Surrogate-model predictions

estimated HSE06 predicts that a single Ni interstitial next to the Ga_Zr substitutional defect in monoclinic ZrO2 (remark: shallow levels aren't counted) has a charge transition level (0/-1) below the conduction band minimum of 1.8 eV.
ML-estimated HSE06 gives a pair made of a substitutional vanadium atom and a substitutional barium atom in diamond (C) an E_b for Ba_{C}⁻¹ + vanadium_{C}⁰ -> (Ba_{C}–vanadium_{C})⁻¹ (positive means attraction) of 4.68 eV.
ML-HSE06 gives Ta on Ca's site next to interstitial Co in fluorite CaF2 (remark: shallow levels aren't counted) a ε(-2/-3) − E_V of 9.23 eV.
ML-predicted HSE06 gives the Li_W-H_i pair in 2H-WSe2 a binding energy for Li_W(-3) + H_i(+1) → Li_W–H_i(-2) of 1.78 eV.
surrogate r2SCAN gives interstitially diffusing As with charge 0 in polar orthorhombic HfO2 a diffusion barrier of 1.08 eV.
ML-estimated HSE06 predicts that a nearest-neighbor pair of a Zn_i interstitial and Cl at an O site in wurtzite ZnO (remark: shallow levels aren't counted) has a transition level above valence band (+3/+1) of 2.31 eV.
surrogate HSE06 predicts that Ca on Al's site next to P on O's site in α-Al2O3 (space group R-3c) (remark: shallow levels aren't counted) has a thermodynamic charge transition level (+4/+3) from the valence band of 1.55 eV.
ML-estimated HSE06 gives the Li_Mg substitutional defect paired with P on the Mg sublattice at nearest-neighbour distance in rock-salt MgO a charge-neutral pair binding energy of 5.64 eV.
ML-HSE06 gives bismuth replacing a silicon atom next to palladium substituting for silicon in diamond cubic Si (space group Fd-3m) a pair binding energy for a Fermi level at mid-gap of 0.28 eV.
ML-estimated HSE06 gives the Ga_Zn-Nb_Zn complex in zinc-blende ZnS (space group F-43m) (remark: shallow levels aren't counted) a +2/+1 thermodynamic level (from VBM) of 2.12 eV.
ML-estimated HSE06 gives the Na_i defect directly beside an interstitial Cu atom in germanium a binding energy (attraction positive) for Cu_i(+1) + Na_i(+1) + 2 e⁻ → Cu_i–Na_i(0) of 0.09 eV.
ML-r2SCAN gives Fe on interstitial sites carrying total charge +1 in HfSiO4 (zircon-type) a diffusion barrier of 0.5 eV.
ML-HSE06 predicts that Zr on the C site next to interstitial O in 4H-SiC (remark: shallow levels aren't counted) has a ε(+1/0) above the valence band maximum of 1.61 eV.
surrogate r2SCAN gives the Be_B–V_B complex, q = -2 in zinc-blende BAs a diffusion barrier of 3.4 eV.
ML-estimated HSE06 gives Mn on Ga's site next to interstitial K in wurtzite GaN (space group P63mc) (remark: shallow levels aren't counted) a depth of the +2/+1 level below the CBM of 2.79 eV.
estimated HSE06 gives Ni_int(+3) in bixbyite In2O3 a migration energy of 1.15 eV.